Estimates, from a fitted model

Columns: ML-estimated thermal conductivity [W/(m K)]; ML-estimated heat of formation [eV/atom]
Yb1.59Sc0.41Si2O7, 3.9, -3.50
IrAl3, 10, -0.70
Ag0.3Li0.7Br, 0.72, -1.42
BiZnSeCl2, 0.70, -0.90
CsLi5Se3, 1.9, -1.42
Sr0.15Ba0.85F2, 3.2, -4.18
Bi2Te2O, 0.8, -0.51
NbAgS3 (Cmc21), 1.0, -0.77
Tl2.8Au0.2VSe4, 0.29, -0.49
Yb4Bi2S2O7, 2.2, -2.63
Fe1.98Mg0.02SiO4 (Pnma, orthorhombic), 2.9, -2.21
GaGeTe3, 1.0, -0.27
CeNa3Se3, 1.3, -1.65
Sc0.15Al0.85N, 7.7, -1.69
Mn0.25Fe0.75PS3, 3.3, -0.53
NbTl3Se4, 0.35, -0.58